A fitted model's guesses (not first-principles results)

compound & space group & method & result \\
\hline
Cs2PbTa2O7 & I4/mmm & ML-r2SCAN & effective mass of holes in the c direction 9 m0 \\
Cd1 Li2 Si1 Te4 & I-4 & ML-r2SCAN+rVV10 shifted to the HSE06 gap & refractive index at 589 nm 2.7 \\